Approximate values: calculated results with some random noise added.

Applied to a N–N defect pair (NO–NO) in monoclinic ordered Hf0.5Zr0.5O2 (Pc, #7, ordered alloy), approximate DFT-HSE06 gives the binding energy E_b (energy released on pairing) for neutral defects as 1.63 eV.
For N on O's site next to a vacancy of O in α-quartz GeO2 (P3121) (remark: N_O–v_O(0) has rearranged away from the named sites), we find the approximate DFT-HSE06 binding energy E_b (energy released on pairing) for N_{O}^{0} + V_{O}^{0} -> (N_{O}-V_{O})^{0} to be 1.68 eV.
Turning to interstitial Pt (Pt_{i}) diffusion in cubic MgO (Fm-3m, #225, rock-salt, charge state 0), the approximate DFT-HSE06 ΔE_m for 3D migration amounts to about 1.04 eV.
Approximate DFT-HSE06 puts the binding energy E_b (energy released on pairing) for neutral defects for a Sn–As defect pair (SnGa–AsGa) in ZB GaAs at about 0.2 eV.
The entry for a substitutional N impurity at the O site (NO) in monoclinic HfO2 (P2_1/c, #14) records the approximate DFT-HSE06 metastable ε(+/2+) − E_v as 1.6 eV.
Checked the approximate DFT-HSE06 shift of the VBO and CBO (AlAs − GaAs) for interstitial Cl at the AlAs/GaAs(001) interface (at a coverage of 1.56 × 10¹⁴ atoms cm⁻²) and got 0.04 eV.
When B for Si in plane 5 (site 1, with 4 Si as neighbours) at a contact of amorphous Ti0.50Si0.50 on Si, sample 5 is treated with approximate r²SCAN (Ansatz, on VASP's structure), the energy change on segregation from the bulk is about -0.86 eV.
For a system consisting of a substitutional Si impurity at the Y site (SiY) in bixbyite Y2O3, the approximate DFT-HSE06 metastable E_c − ε(−/0) is 1.58 eV.
We report the approximate r²SCAN+rVV10 with HSE06 band edges ΔE_v (SrSnO3 relative to CdTe) for orthorhombic SrSnO3(001)/cubic CdTe(110) as -2.3 eV.
The value we adopt for the approximate HSE06 with spin–orbit coupling energy change on segregation from the bulk of As substituting for Si in plane 2 (site 1, 4 Si neighbors) at the a-Mo0.33Si0.67/Si interface, sample 4 is about -0.7 eV.
We consider Se_Ge on the film side of the a-Ti0.50(Si,Ge)0.50/Si0.5Ge0.5 contact (sample 2, site 2, neighbors: 5 Ti + 2 Ge + 1 Si), for which the approximate r²SCAN (VASP, relaxed) electron injection barrier shift is about -0.04 eV.
The binding energy E_b (energy released on pairing) for neutral defects that approximate DFT-HSE06 assigns to an O–Cd defect pair (OP–CdIn) in ZB InP is about 1.63 eV.
Note on a Ga–Sc defect pair (Ga_{i}–Sc_{Ga}) in wurtzite GaN (P6_3mc, #186) (remark: the host may rearrange around Sc_Ga–Ga_i(0)): binding energy E_b (energy released on pairing) for neutral defects with approximate DFT-HSE06 is about 0.36 eV.
